Neural-network predictions for materials that may not exist (not calculations).

With ML-r2SCAN+U, we obtain for orthorhombic Sr3MoO6 (#36) (temperature: 300 K) an isotope-pure lattice thermal conductivity (LTC) of 1.8 W m⁻¹ K⁻¹.
Calculations on rhombohedral NiPtO3 (#148) (temperature: 300 K) with ML-r2SCAN+U yield an isotope-pure lattice thermal conductivity (LTC) of 26 W m⁻¹ K⁻¹.